These calculated values have been blurred a little, so none is exact

Within approximate HSE06, a vacancy left by a missing Al atom immediately neighbouring substitutional C on the Al site in alpha-Al2O3 (R-3c) (remark: v_Al can rearrange into a lower defect) is found to have a binding energy (positive if they attract) (between neutral defects) of 4.64 eV.